| formula | symmetry | theory | in-plane (ab) electron effective mass [m_0] |
|---|---|---|---|
| Cs4SrInI2F7 | P4/nmm | ML-r2SCAN+rVV10 | 0.60 |
| VH4TcO4 | I41/a | ML-r2SCAN+rVV10 | 2.81 |
| Rb3AcMoH6O9 | R-3c | ML-r2SCAN | 9.1 |
| La(SH)3 | P63/m | ML-r2SCAN | 1.59 |
| Y3Mn2Se3S4 | P63 | ML-r2SCAN+rVV10 | 8.9 |
| RaWO4 | I41/a | ML-r2SCAN | 1.71 |
| ordered Sr0.5Ba0.5CrO4 | P-3m1 | ML-r2SCAN | 3.1 |
| Ba3ZnTa2O9 | P-3m1 | ML-r2SCAN | 0.91 |